Surrogate-model predictions

4H-SiC, Ti_Si-C_i complex by ML-HSE06 (remark: shallow levels aren't counted) → depth of the 0/-1 level below the CBM 0.92 eV